Estimated by a model fitted to DFT

compound; method; remark; work of separation [J/m²]
film of cubic CoSi2 (110) on orthorhombic LaGaO3 (001); estimated r2SCAN+rVV10; this method failed a lab check: work of separation; 1.83
film of trigonal Ta2C (0001) on hexagonal GaN (0001)B; estimated r2SCAN+rVV10; this method failed a lab check: work of separation; 4.23
Y(0001) on Mo2N(101) (anti-anatase structure); estimated r2SCAN+rVV10; this method has passed no lab check, and failed one on pairs that react; 3.96
film of rhombohedral Ni3S2 (01-12) on cubic AcH2 (111); estimated r2SCAN+rVV10; -; 2.06
film of cubic BaSnO3 (100) on orthorhombic BaZnF4 (010); estimated r2SCAN+rVV10; -; 1.02
P63/mmc C(0001) on Im-3m Na(111); estimated r2SCAN+rVV10; -; 0.59
film of cubic ThN (111) on face-centered cubic Au (111); estimated r2SCAN+rVV10; -; 3.48
Mg(0001) on Ta-ended TaN(10−12) (tungsten carbide structure); estimated r2SCAN+rVV10; this method has passed no lab check, and failed one on pairs that react; 2.43
film of cubic ScPt3 (100) on orthorhombic CuTe (001); estimated r2SCAN+rVV10; -; 1.8
film of α-Tl (10-10) on tetragonal VNi3 (101); estimated r2SCAN+rVV10; -; 2.58
P42/mnm V8N(100) on Immm RbO(001); estimated r2SCAN+rVV10; this method failed a lab check: work of separation; 0.52
film of B2 NdCd (110) on CsCl-type ErMg (100); estimated r2SCAN+rVV10; -; 1.99
film of hexagonal Ta3AlC2 (0001) on cubic Ba2MgWO6 (110); estimated r2SCAN+rVV10; this method failed a lab check: work of separation; 1.87
P63/mmc Mg(10-10) on R-3m AgScO2(01-12); estimated r2SCAN+rVV10; this method failed a lab check: work of separation; 1.35
film of hexagonal perovskite Ba5Ta4O15 (0001) on tetragonal Cu2CdGeSe4 (103); estimated r2SCAN+rVV10; -; 0.42
film of tetragonal Ta2B (101) on body-centered cubic W (110); estimated r2SCAN+rVV10; -; 5.02